Crystal  Space group  Case  Method  Remark  Result
interface of InGaSb (In content 6.25%) with Zn0.375Cd0.5Mg0.125Se on GaSb(110)  -  -  ML-HSE06 with spin–orbit coupling  this method failed a lab check  electron barrier from the first layer into the second -0.5 eV
amorphous As23Al9Si17Pb51  -  -  ML-r²SCAN+rVV10  a learned potential made the glass  formation energy 0.0 eV/atom
SnScO4Cl  C2/m  -  ML-HSE06  -  estimated band gap 3.9 eV
ordered Mg3TiSi0.5Ge1.5As6  Cmc21  -  ML-r²SCAN+rVV10  -  mean electron mass 0.7 m_e
HgNa2SiSe4  I-42m  -  ML-r²SCAN  -  mean lattice thermal conductivity with one isotope of each element at 300 K by the Boltzmann equation in r2SCAN 0.5 W/(m K)
interface between CrP2 and BAs(001)  -  -  ML-r²SCAN  -  interface energy 1.4 J/m²
Ba3Sc2Cr2V2O5  I4/mmm  neutral O vacancy, O-rich  ML-r²SCAN  -  defect formation energy 6.3 eV
Al0.34Si0.26B0.24Mg0.16O1.55 glass  -  -  ML-r²SCAN  a learned potential made the glass  static dielectric constant 6.0